Estimates for ideal, clean interfaces

Task: estimate the surrogate r2SCAN+rVV10 result for tetragonal Ti2N(210) on orthorhombic Cu2GeTe3(010).
Answer: work of separation 2.13 J/m²

Q: What does surrogate r2SCAN+rVV10 give for orthorhombic NiSi(011) on calcium ferrite-type SrIn2O4(101) (remark: this method failed a lab check: work of separation)?
A: The work of separation is 1.93 J/m².

Q: What does surrogate r2SCAN+rVV10 give for Fd-3m PrPt2(110) on Fm-3m LaMg3(110)?
A: The work of separation is 2.93 J/m².

Task: estimate the surrogate r2SCAN+rVV10 result for Fm-3m Au(111) on R-3m CuGaO2(11-20) (remark: this method failed a lab check: work of separation).
Answer: work of separation 1.26 J/m²

Q: What does surrogate r2SCAN+rVV10 give for orthorhombic CoB(210) on orthorhombic V6Si5(011)?
A: The work of separation is 3.96 J/m².

Task: estimate the surrogate r2SCAN+rVV10 result for CuPd(110) on MgB-ended MgB2(10−14) (aluminium diboride structure) (remark: this method has passed no lab check, and failed one on pairs that react).
Answer: work of separation 3.18 J/m²

Task: estimate the surrogate r2SCAN+rVV10 result for Pm-3m Ti3AlN(100) on Pnma TiB(001).
Answer: work of separation 5.62 J/m²

Q: What does surrogate r2SCAN+rVV10 give for tetragonal CuAu(001) on pyrite-type PdAs2(110)?
A: The work of separation is 2.48 J/m².

Q: What does surrogate r2SCAN+rVV10 give for P63/mmc Cr2AlC(0001) on R-3m BaTiF6(11-20) (remark: this method failed a lab check: work of separation)?
A: The work of separation is 0.75 J/m².

Task: estimate the surrogate r2SCAN+rVV10 result for cubic LaTe(100) on hexagonal TaS2(0001).
Answer: work of separation 1.87 J/m²

Task: estimate the surrogate r2SCAN+rVV10 result for P63/mmc Co(0001) on F-43m SiGe(110) (remark: this method failed a lab check: work of separation).
Answer: work of separation 3.08 J/m²

Q: What does surrogate r2SCAN+rVV10 give for tetragonal NbTe4(110) on Nowotny–Juza LiZnN(110) (remark: this method failed a lab check: work of separation)?
A: The work of separation is 0.72 J/m².

Q: What does surrogate r2SCAN+rVV10 give for tetragonal Ta5Si3(110) on tetragonal Ta2Ni(110)?
A: The work of separation is 5.05 J/m².

Q: What does surrogate r2SCAN+rVV10 give for cubic FeRh(111) on cubic SrCl2(111) (remark: this method failed a lab check: work of separation)?
A: The work of separation is 0.66 J/m².

Q: What does surrogate r2SCAN+rVV10 give for B2 SmRh(111) on trigonal Li2CeP2(0001) (remark: this method failed a lab check: work of separation)?
A: The work of separation is 1.77 J/m².

Task: estimate the surrogate r2SCAN+rVV10 result for CuAu-type NbIr(100) on cubic SrTiO3(100) (remark: this method failed a lab check: work of separation).
Answer: work of separation 2.7 J/m²

Task: estimate the surrogate r2SCAN+rVV10 result for D0a Cu3Al(100) on orthorhombic NiGe(011).
Answer: work of separation 2.46 J/m²

Q: What does surrogate r2SCAN+rVV10 give for body-centered cubic W(110) on spinel MgSc2S4(110) (remark: this method failed a lab check: work of separation)?
A: The work of separation is 1.67 J/m².

Q: What does surrogate r2SCAN+rVV10 give for Pnma Ni3B(001) on Fm-3m Cu(110)?
A: The work of separation is 3.72 J/m².

Task: estimate the surrogate r2SCAN+rVV10 result for cubic Cu3Au(100) on γ-Ni(100).
Answer: work of separation 3.99 J/m²

Q: What does surrogate r2SCAN+rVV10 give for C2/m Ni3Sn4(20-1) on P2/c YTaO4(001) (remark: this method failed a lab check: work of separation)?
A: The work of separation is 0.66 J/m².

Q: What does surrogate r2SCAN+rVV10 give for CsCl-type TiRe(100) on hexagonal YB2(11-20)?
A: The work of separation is 4.55 J/m².

Q: What does surrogate r2SCAN+rVV10 give for rhombohedral MgPdF6(01-12) on orthorhombic CdP2(010)?
A: The work of separation is 1.53 J/m².

Task: estimate the surrogate r2SCAN+rVV10 result for cubic Mo3Ge(100) on rhombohedral B(01-12) (remark: this method failed a lab check: work of separation).
Answer: work of separation 4.82 J/m²